1. La4Hf2Ta14O45 (Cmc21): ML-r2SCAN (remark: without LO-TO splitting) highest-frequency Γ mode without LO–TO splitting 947 cm⁻¹
2. BiV2TlO6 (R3): ML-r2SCAN+U (remark: without LO-TO splitting) highest-frequency Γ mode without LO–TO splitting 721 cm⁻¹
3. CdZnIn4Se8 (F-43m): ML-r2SCAN (remark: without LO-TO splitting) highest-frequency Γ mode without LO–TO splitting 224 cm⁻¹
4. Ca3La4O9 (R3): ML-r2SCAN (remark: without LO-TO splitting) highest-frequency Γ mode without LO–TO splitting 585 cm⁻¹
5. Y2Mg6ReTeS2O8 (C2/m): ML-r2SCAN (remark: without LO-TO splitting) highest-frequency Γ mode without LO–TO splitting 680 cm⁻¹
6. In2Ti5O11 (P-1): ML-r2SCAN (remark: without LO-TO splitting) highest-frequency Γ mode without LO–TO splitting 830 cm⁻¹
7. CdCl2 (P63mc): ML-r2SCAN+rVV10 (remark: without LO-TO splitting) highest-frequency Γ mode without LO–TO splitting 248 cm⁻¹
8. FeRhF6 (P312): ML-r2SCAN (remark: without LO-TO splitting) highest-frequency Γ mode without LO–TO splitting 599 cm⁻¹
9. BaMgCdTe3 (Cmcm): ML-HSEsol (remark: without LO-TO splitting) highest-frequency Γ mode without LO–TO splitting 224 cm⁻¹
10. Ba9As2Se6 (Cmcm): ML-r2SCAN (remark: without LO-TO splitting) highest-frequency Γ mode without LO–TO splitting 165 cm⁻¹
11. SiAg15SbP10 (P63): ML-r2SCAN (remark: without LO-TO splitting) highest-frequency Γ mode without LO–TO splitting 437 cm⁻¹
12. Cu2Si4Te6O5 (Amm2): ML-r2SCANh (remark: without LO-TO splitting) highest-frequency Γ mode without LO–TO splitting 1053 cm⁻¹
13. HfGeSb4TeSe9 (Cc): ML-r2SCAN+rVV10 (remark: without LO-TO splitting) highest-frequency Γ mode without LO–TO splitting 254 cm⁻¹
14. CaMgZnSn2F10 (R-3c): ML-r2SCAN+U (remark: without LO-TO splitting) highest-frequency Γ mode without LO–TO splitting 506 cm⁻¹
15. Ba2AcNpO6 (P21/c): ML-r2SCAN+U (remark: without LO-TO splitting) highest-frequency Γ mode without LO–TO splitting 652 cm⁻¹
16. YSc2GaCoGe (P-62m): ML-r2SCAN (remark: without LO-TO splitting) highest-frequency Γ mode without LO–TO splitting 258 cm⁻¹
17. BaSe2O5 (Pmmn): ML-r2SCAN+U (remark: without LO-TO splitting) highest-frequency Γ mode without LO–TO splitting 881 cm⁻¹
18. PbTb2Te4 (P2/m): ML-r2SCAN+rVV10 (remark: without LO-TO splitting) highest-frequency Γ mode without LO–TO splitting 150 cm⁻¹
19. Ta2Nb3 (C2/m): ML-r2SCAN+rVV10 (remark: without LO-TO splitting) highest-frequency Γ mode without LO–TO splitting 218 cm⁻¹
20. NaTi3C2O2 (R-3m): ML-r2SCAN (remark: without LO-TO splitting) highest-frequency Γ mode without LO–TO splitting 728 cm⁻¹
21. YLu5N6 (C2/m): ML-r2SCAN (remark: without LO-TO splitting) highest-frequency Γ mode without LO–TO splitting 550 cm⁻¹
22. BaAg2Te2 (I41/amd): ML-r2SCAN+rVV10 (remark: without LO-TO splitting) highest-frequency Γ mode without LO–TO splitting 177 cm⁻¹
23. HgCdBe3Se5 (C2221): ML-r2SCAN (remark: without LO-TO splitting) highest-frequency Γ mode without LO–TO splitting 533 cm⁻¹
24. CrCaO4 (Cmmm): ML-r2SCAN+U (remark: without LO-TO splitting) highest-frequency Γ mode without LO–TO splitting 904 cm⁻¹